Sc3SbO7 [C2221], (101) surface, from the bulk band edges; ML-r2SCAN meta-GGA; ionization potential: 7.0 eV